| Formula | Space group | Functional | Interband imaginary permittivity ε″ at 1 eV |
|---|---|---|---|
| YZnFePd9 | R-3m | ML-r2SCAN | 39.4 |
| Dy2Mn3Si5 | P4/mnc | ML-r2SCAN | 30.8 |
| Y2Ga3Cu | P6_3/mmc | ML-r2SCAN | 32.8 |
| RhPdSb4 | P2_1/c | ML-r2SCAN | 23.7 |
| Ca18La6ZnCuNi4 | P4/mmm | ML-r2SCAN | 34.1 |
| Sr4Pt2Bi5 | P2/m | ML-r²SCAN+rVV10 | 25.3 |
| Sc2Mn7 | P1 | ML-r2SCAN | 36.6 |
| Y2NiTi | Pmc21 | ML-r2SCAN | 35.7 |
| Y3Ta | Pmmn | ML-r2SCAN | 33.6 |
| LaAu3Zn | I4mm | ML-r2SCAN | 41.6 |
| In3Th4 | C2/m | ML-r²SCAN+rVV10 | 52.4 |
| YRuRhSi2 | I-4m2 | ML-r2SCAN | 20.7 |
| Hf3Th6Zr3Sb8Au4 | Cmmm | ML-r2SCAN | 27.1 |
| Mg2BeCo4Pt4 | P4/mmm | ML-r2SCAN | 41.3 |
| Zr5RhNi4 | P4/mmm | ML-r2SCAN | 32.4 |
| Zr3CAs | Cmmm | ML-r2SCAN | 28.6 |
| NbPd2Pt | Pmn21 | ML-r2SCAN | 30.5 |
| YMnSc4 | F-43m | ML-r2SCAN | 33.2 |
| MnMoPdPt2Au6 | C2/m | ML-r2SCAN | 44.1 |
| Be2PtRh12 | P1 | ML-r2SCAN | 94 |
| Ga5Pt4Al4 | I4/m | ML-r2SCAN | 42.8 |
| Hf3AlN | Cmcm | ML-r2SCAN | 18.5 |
| Hf5Au4Si4 | I4/m | ML-r2SCAN | 31.8 |
| Sr2Ni3GaGe4 | P-4m2 | ML-r2SCAN | 25.5 |
| Sc2TlSe | Cmcm | ML-r2SCAN | 23.7 |
| YMgGa2 | P4/mmm | ML-r2SCAN | 22.9 |
| Cu3Pd2Zn | P-3m1 | ML-r2SCAN | 30.3 |
| CaSrRu2Ge2 | P4mm | ML-r2SCAN | 22.7 |
| Ni3Ga2Al | P4/mmm | ML-r2SCAN | 3.14 |
| Ir5Bi3 | Cmmm | ML-r2SCAN | 37.4 |
| Rh4IrPt4 | I4/mmm | ML-r2SCAN | 62 |
| In8AgAu | P4mm | ML-r2SCAN | 59 |